Hf(0001)/ML GaSe
functional: ML-r²SCAN+rVV10
unrelaxed work of adhesion: 4.3 J/m²

monoclinic Tc4PtGaBi2 in P2/m, (001) facet
functional: an ML model of the study of adsorption in HSE06 (starting from r²SCAN+rVV10's structures)
adsorption energy E_ads of O at the HSE06 level: 1.7 eV

tetragonal Mg in I4_1/amd, single silicon impurity atom
functional: ML-r2SCAN
solution enthalpy referenced to the pure solute element: 0.0 eV

Cu3ReTe3Se in R3m
functional: ML-r²SCAN and r²SCAN+rVV10
static ε_r: 9

rhombohedral MgHf2N2Se2 in R-3m
functional: ML-r²SCAN+rVV10
estimated energy gap: 1.5 eV

cubic Nb6RhCa in Pm-3, (211) facet
functional: ML-PBEsol
vacuum work function: 3.6 eV

MoP2(111) (Cmc2_1)/Mg2Si(111) (Fm-3m)
functional: ML-r²SCAN+rVV10 with HSE06 band edges
remark: this method failed a lab check
Schottky barrier Φ_n: 0.1 eV

K(110)–anti-anatase-type Mo2N(001) interface
functional: ML-r²SCAN+rVV10
remark: this method failed a lab check
work of separation: 0.9 J/m²